Learned estimates of DFT results (not calculations).

Co4Cu4S3SeZr4 (F-43m) by ML-r2SCAN => intraband plasma frequency 1.59 eV
Sc8Al7In8Sn (P4/mmm) by ML-r2SCAN => intraband plasma frequency 3.65 eV
B3HgNbTi (P-3m1) by ML-r2SCAN => intraband plasma frequency 3.37 eV
GaRu2Y6 (Immm) by ML-r2SCAN => intraband plasma frequency 1.65 eV
MnRh4Sn6 (P-42m) by ML-r2SCAN => intraband plasma frequency 2.73 eV
Sr3ZnCu2Ni6 (Pnma) by ML-r2SCAN => intraband plasma frequency 2.49 eV
Ga2Mg2Y (Cmcm) by ML-r2SCAN => intraband plasma frequency 4.16 eV
AgCaIrY (P4mm) by ML-r2SCAN => intraband plasma frequency 4.84 eV
Fe2Co3Pt4 (C2/m) by ML-r2SCAN => intraband plasma frequency 5.18 eV
ZnRhW2Mg2 (P-4m2) by ML-r2SCAN => intraband plasma frequency 4.14 eV
AsPSe2Sn2 (Imm2) by ML-r2SCAN+rVV10 => intraband plasma frequency 1.39 eV
Bi5PtRu6 (Immm) by ML-r2SCAN => intraband plasma frequency 3.08 eV